Predictions of a model fitted to DFT for known or invented materials:

Calculations on a Si1−xGex (x = 0.1875)/Si1−xGex (x = 0.5) heterostructure on Si(001) with ML-HSE06 with spin–orbit coupling (remark: this method failed a lab check) yield a conduction band offset Ec(Si0.5Ge0.5) − Ec(Si0.8125Ge0.1875) of 0.12 eV.
With ML-r²SCAN+rVV10 with HSE06 band edges, we obtain for Pm-3m NiAl(110) on Imma Zn2SnO4(001) [spinel (100)] (remark: this method failed a lab check) a ΦBn of 0.02 eV.
With ML-HSE06 with spin-orbit coupling where it matters, averaged at 300 K, over all directions, we obtain for CdIn4As4Se (space group Cm, monoclinic) (carriers: holes) an avg. mh* at the HSE06 level of 0.41 m₀.
With ML-r²SCAN with hybrid band edges, we obtain for amorphous Al0.5Tm0.5O0.91N0.39/GaN (remark: a learned potential made the glass; this method failed a lab check; 4f levels left out) a conduction band offset Ec(Al0.5Tm0.5O0.91N0.39) − Ec(GaN) of 1.41 eV.
With ML-r2SCAN meta-GGA, we obtain for BaLaPd2In4 (space group Amm2, orthorhombic) a compression modulus of 59 GPa.
With ML-r²SCAN+rVV10, we obtain for Cs2AlRe(CN)6 (space group Fm-3m, cubic) a heat of formation of -0.41 eV atom⁻¹.
Calculations on Zn3Hg2Sb5Se15F30 (space group P-1) with ML-r²SCAN+rVV10 yield a hole mass of 7.1 m₀.
With ML-DFT (PBEsol), we obtain for Zr3MoC4 (space group P-31m) a resistivity ρ at 300 K of 59 μΩ·cm.